Surrogate-model predictions

| crystal | theory | remark | result |
|---|---|---|---|
| Cr₅B₃(101) on a CrB₄(101) substrate | ML-r²SCAN+rVV10 | - | work of separation per unit area 4.74 J/m^2 |
| R-3c Ni3C(10-14) on P63mc BeO(10-10) | ML-r²SCAN+rVV10 | this method failed a lab check: work of separation | work of separation per unit area 1.53 J/m^2 |
| W₂C(010) on a TbHg(111) substrate | ML-r²SCAN+rVV10 | - | work of separation per unit area 3.94 J/m^2 |
| LaS(100) on a Ca₄Sb₂O(001) substrate | ML-r²SCAN+rVV10 | this method failed a lab check: work of separation | work of separation per unit area 0.59 J/m^2 |
| PdGe(101) on an YbIn(111) substrate | ML-r²SCAN+rVV10 | - | work of separation per unit area 2.31 J/m^2 |
| Pnma ZrGe(001) on Pnma Nb2C(100) | ML-r²SCAN+rVV10 | - | work of separation per unit area 2.87 J/m^2 |
| Ni(110) on an AgAlS₂(101) substrate | ML-r²SCAN+rVV10 | this method failed a lab check: work of separation | work of separation per unit area 1.96 J/m^2 |
| ScPt₃(111) on a Ta₂O₅(100) substrate | ML-r²SCAN+rVV10 | this method failed a lab check: work of separation | work of separation per unit area 1.69 J/m^2 |
| SmRh(100) on a TiAl₃(101) substrate | ML-r²SCAN+rVV10 | - | work of separation per unit area 4.53 J/m^2 |
| ZrSiO₄(110) on a LaSF(001) substrate | ML-r²SCAN+rVV10 | - | work of separation per unit area 0.47 J/m^2 |
| P3221 SiO2(01-11) on P-31m Li2ZrF6(10-10) | ML-r²SCAN+rVV10 | - | work of separation per unit area 0.79 J/m^2 |
| RuB₂(100) on a NbPd₃(001) substrate | ML-r²SCAN+rVV10 | - | work of separation per unit area 4.45 J/m^2 |
| Co₂MnGe(100) on a Ba₃V₂O₈(01-12) substrate | ML-r²SCAN+rVV10 | this method failed a lab check: work of separation | work of separation per unit area 1.17 J/m^2 |
| ThNiSn(110) on a PbBr₂(101) substrate | ML-r²SCAN+rVV10 | - | work of separation per unit area 1.27 J/m^2 |
| Fm-3m ZrN(100) on I4/mcm Mo5Si3(100) | ML-r²SCAN+rVV10 | - | work of separation per unit area 2.95 J/m^2 |
| Cu₃Ge(100) on a hexagonal Co(0001) substrate | ML-r²SCAN+rVV10 | - | work of separation per unit area 3.4 J/m^2 |
| CuS(0001) on a Cu₂CdGeS₄(010) substrate | ML-r²SCAN+rVV10 | this method failed a lab check: work of separation | work of separation per unit area 0.77 J/m^2 |
| In(101)/cubic perovskite-type KTaO₃(110) stack | ML-r²SCAN+rVV10 | this method failed a lab check: a work of adhesion's change between two substrates | interface separation energy 0.62 J/m^2 |
| Pm-3m YAg(100) on P6/mmm TaB2(10-11) | ML-r²SCAN+rVV10 | - | work of separation per unit area 3.11 J/m^2 |
| BiScO₃(010) on an orthorhombic CaSnO₃(001) substrate | ML-r²SCAN+rVV10 | - | work of separation per unit area 2.79 J/m^2 |
| P63/mmc SrAgP(10-12) on R-3m Bi2Te3(0001) | ML-r²SCAN+rVV10 | - | work of separation per unit area 0.65 J/m^2 |
| LaZn₅(10-10) on a Rb₂Se(110) substrate | ML-r²SCAN+rVV10 | this method failed a lab check: work of separation | work of separation per unit area 0.91 J/m^2 |
| Pd(001)/TiAl-terminated antiperovskite-type Ti₃AlN(001) stack | ML-r²SCAN+rVV10 | this method has passed no lab check, and failed one on pairs that react | interface separation energy 4.58 J/m^2 |
| PtCoO₂(0001) on a Ru₇B₃(10-10) substrate | ML-r²SCAN+rVV10 | - | work of separation per unit area 5.39 J/m^2 |